Properties predicted by machine learning for possibly hypothetical materials

ML-HSE06 on a learned potential's paths predicts that Rb vacancy (V_Rb) diffusion in RbAuI2 (R-3m, #166) (ion charge: 1, path: the easiest) has a migration barrier of 0.4 eV.